Predictions of a model fitted to DFT for real and hypothetical materials.

Calculations on Mg5CuAg4 (P4/mmm, tetragonal) with ML-DFT (r2SCAN) yield a wavelength (dip in reflectance) of 684 nm.

With ML-DFT (r2SCAN), we obtain for FePdPtCu (P21/m, monoclinic) a hydrostatic bulk modulus of 197 GPa.